Estimates, from a fitted model

For each compound: ML-estimated thermal conductivity λ [W/(cm K)]; ML-estimated energy of formation [eV/atom]; ML-estimated melting point T_m [K]; ML-estimated highest zone-centre phonon frequency [cm⁻¹]
Ba0.25Sr0.75SeS4 | 0.010 -0.85 843 446
Zr0.3V0.7Re2 | 0.13 -0.19 2575 294
Ag3BiS4 | 0.0038 -0.17 868 326
Cs3Ho3C2O10 | 0.013 -2.78 1543 1447
NaAg5Te3 | 0.0022 -0.28 1040 183
Cd2Ge | 0.12 0.01 711 144
CaAg2S2 | 0.011 -1.03 1457 269
K4BaCrO6 | 0.012 -2.12 1112 830
BaAg2Se4Si | 0.0047 -0.90 1191 407
LaORuS2 (P4/nmm, tetragonal) | 0.021 -1.83 1600 552
CrTeSe4 | 0.014 -0.31 906 275
CdAg2Sn2Se6 | 0.0053 -0.39 945 234
Na3PrGd3Lu3S12 | 0.012 -2.14 1734 328
NaBaSe3 | 0.0064 -1.35 958 248
ZrIn2AgBr6 | 0.0036 -1.10 685 218
AgBiTeS | 0.0040 -0.25 988 228
Cr0.5Er1.5Ge2O7 | 0.028 -2.71 1818 899
Mg2Ge0.98Si0.02 | 0.055 -0.36 1363 259
Li4Cd3Bi6Te12S2 | 0.0046 -0.48 911 288
ZrV2O6F2 | 0.028 -2.88 1194 1007
Ca5Dy2Sb6 | 0.012 -1.15 1737 208
CuHgOS | 0.018 -0.44 946 604
K6Ge2Se7 | 0.009 -1.12 967 292
FePF6 | 0.016 -2.57 547 838